Machine-learning estimates, not calculations

| compound | symmetry | case | theory | result |
|---|---|---|---|---|
| ferroelectric orthorhombic HfO<sub>2</sub> | - | Sc–Lu defect pair (Sc<sub>Hf</sub>–Lu<sub>Hf</sub>) | ML-estimated HSE | pair binding energy (neutral defects, positive means attraction) 0.83 eV |
| wurtzite GaN | - | Ta–B defect pair (Ta<sub>Ga</sub>–B<sub>Ga</sub>) | ML-HSE | pair binding energy (neutral defects, positive means attraction) 0.34 eV |
| α-Al2O3 | R-3c | Cd on Al's site next to Li on Al's site | ML-predicted HSE | pair binding energy (Cd<sub>Al</sub> (q = 0) + Li<sub>Al</sub> (q = +1) -> (Cd<sub>Al</sub>-Li<sub>Al</sub>) (q = +1), positive means attraction) 0.63 eV |
| cubic CdTe | - | K–Ni defect pair (K<sub>i</sub>–Ni<sub>Cd</sub>) | surrogate HSE | pair binding energy (neutral defects, positive means attraction) 0.03 eV |
| zinc-blende SiGe | F-43m | B on Ge's site next to Zn on Si's site, an ordered alloy | surrogate HSE | pair binding energy (neutral defects, positive means attraction) 0.16 eV |
| wurtzite AlN | - | P–Ca defect pair (P<sub>N</sub>–Ca<sub>Al</sub>) | estimated HSE | pair binding energy (Ca<sub>Al</sub> (q = 0) + P<sub>N</sub> (q = +2) -> (Ca<sub>Al</sub>-P<sub>N</sub>) (q = +2), positive means attraction) 1.8 eV |
| ZrHfO<sub>4</sub> | Pc | O–Li defect pair (O<sub>i</sub>–Li<sub>Zr</sub>), ordered alloy structure | estimated HSE | pair binding energy (neutral defects, positive means attraction) 1.77 eV |
| rutile SnO<sub>2</sub> | P4<sub>2</sub>/mnm | Be–Al defect pair (Be<sub>Sn</sub>–Al<sub>Sn</sub>) | ML-HSE | pair binding energy (Al<sub>Sn</sub> (q = 0) + Be<sub>Sn</sub> (q = 0) -> (Al<sub>Sn</sub>-Be<sub>Sn</sub>) (q = 0), positive means attraction) 1.06 eV |
| alpha-quartz SiO<sub>2</sub> | P3<sub>2</sub>21 | Sn–Sn defect pair (Sn<sub>Si</sub>–Sn<sub>Si</sub>) | ML-HSE | pair binding energy (Sn<sub>Si</sub> (q = -1) + Sn<sub>Si</sub> (q = -1) -> (Sn<sub>Si</sub>-Sn<sub>Si</sub>) (q = -2), positive means attraction) -0.32 eV |
| cubic Y<sub>2</sub>O<sub>3</sub> | - | Nb–N defect pair (Nb<sub>Y</sub>–N<sub>O</sub>) | estimated HSE | pair binding energy (neutral defects, positive means attraction) 2.69 eV |
| rutile GeO2 | P42/mnm | Fe on Ge's site next to Zn on Ge's site | ML-HSE | pair binding energy (neutral defects, positive means attraction) 1.11 eV |
| bixbyite In<sub>2</sub>O<sub>3</sub> | Ia-3 | S–Ge defect pair (S<sub>O</sub>–Ge<sub>In</sub>) | estimated HSE | pair binding energy (Ge<sub>In</sub> (q = +1) + S<sub>O</sub> (q = 0) -> (Ge<sub>In</sub>-S<sub>O</sub>) (q = +1), positive means attraction) 0.36 eV |